{"compound": "zinc barium oxide glass (Zn0.89Ba0.11O)", "method": "ML-r2SCAN", "remark": "a learned potential made the glass", "static dielectric constant": 12.5}
{"compound": "film of SrSn(001) on DyCl3(010), coincidence cell 2", "method": "ML-r²SCAN+rVV10 with HSE06 band edges", "remark": "this method failed a lab check; 4f levels left out", "electron barrier [eV]": 0.15}